formula  method  specific interface energy γ_i [J/m²]
VN/ZnO (0001̄) interface  ML-r2SCAN  -1.0
V₃Pd/AlGaSb₂ (001) interface  ML-r2SCAN  0.7
Y₃Au₂/GaN (0001̄) interface  ML-r2SCAN  0.1
ScNi/AlGaN₂ (101̄0) interface  ML-r2SCAN  -0.8
AgZn/Ga₂AsP (110) interface  ML-r2SCAN  0.8
PdSi/Cd₂SeTe (110) interface  ML-r2SCAN  0.7
ScH₂/GaAs (001) interface  ML-r2SCAN  0.1
HfSi2 on ZnS(110)  ML-r2SCAN  0.2
AuGa2 on AlGaN2(10-10)  ML-r2SCAN  1.4
PtCoO₂/Ga₂AsSb (001) interface  ML-r2SCAN  -2.0
CoSn₂/BeTe (001) interface  ML-r2SCAN  0.6
Ta5Si3 on AlP(110)  ML-r2SCAN  1.6